Estimates, from a fitted model

For each compound: ML-estimated energy gap [eV]; ML-estimated enthalpy of formation from the elements [eV/atom]; ML-estimated Debye temperature [kelvin]; ML-estimated highest zone-centre phonon frequency [cm-1]; ML-estimated melting point [K]
TaAsO₅: 4.28, -2.26, 373, 1037, 1600
CsGdZn₀.₆Cd₀.₄Se₃: 2.82, -1.59, 171, 230, 1500
Li₂Si₄O₉: 8.13, -3.03, 673, 1143, 1400
Cs₂Cd₀.₀₃Ge₃Mg₀.₉₇Se₈: 2.14, -0.82, 159, 359, 910
Zn₁.₁Ga₁.₇₈₂La₀.₀₁₈Ge₀.₁O₄: 4.46, -2.16, 516, 735, 1900
CdCsAs₃O₉: 4.28, -1.58, 314, 981, 1200
Zn₃P₂Se₈: 2.23, -0.46, 223, 463, 990
Cu₁.₉₃Zn₀.₇₈₄Mg₀.₁₉₆Si₁.₀₃Se₄: 2.26, -0.55, 268, 428, 1200
AlGdSe₂O₈ (No. 12): 5.20, -2.11, 381, 935, 1200
CuCsI₃: 1.45, -0.89, 107, 164, 710
TiSrB₂O₆ (No. 148): 3.79, -3.06, 545, 1280, 1600
Ni₂SrS₃: 0.68, -1.06, 303, 375, 1400
Li₀.₈Na₁.₂SiSrS₄: 4.33, -1.57, 318, 553, 1300
ZnSe₀.₉₉O₀.₀₁: 2.61, -0.85, 274, 251, 1700
Cd₃YP₃: 1.08, -0.63, 286, 300, 1300
La₂KTe₂Cl₃: 2.17, -2.24, 202, 233, 1200
MoScN₃: 1.53, -0.96, 472, 902, 1800
Al₄CdIn₂S₁₂Zn₂: 3.33, -1.11, 308, 468, 1400
BiAl0.43S0.392O0.168Se0.01: 0.44, -0.52, 149, 456, 800
LaCoSO: 0.98, -2.19, 297, 479, 1700
BaAgAsS₃: 2.27, -0.97, 209, 374, 1000
InEuLa₄SbSe₁₀: 1.39, -1.77, 213, 226, 1500
Ba1.2Sr0.8ScTaO6: 4.44, -3.55, 473, 839, 2700
In₂Sr₂Se₅ (No. 164): 2.11, -1.38, 192, 250, 1300
Sn0.5Ge0.5Se (R3m): 0.83, -0.39, 189, 212, 860
Li2SeS3: 2.21, -0.76, 300, 441, 670
Mo₂AgBiO₈: 2.56, -1.63, 288, 902, 1100
Sr₃Se₃Cl₀.₉₈Br₀.₀₂O₈: 4.44, -2.11, 293, 792, 1200
CsTa3Se1.8S0.2O12: 3.92, -2.31, 305, 1040, 1400
GaCuSiSe4: 2.38, -0.59, 261, 409, 1200
Na5Si2SbAs4S14: 2.23, -0.72, 227, 542, 770
LaGdO₃ (No. 62): 5.63, -3.77, 388, 585, 2500